Neural-network predictions for known or invented materials (not first-principles results):

We ran ML-r2SCAN on AuMg4Ba2Ge3 (P-4m2) and found that its ε_2 at 1 eV excluding the intraband (Drude) term is 14.8.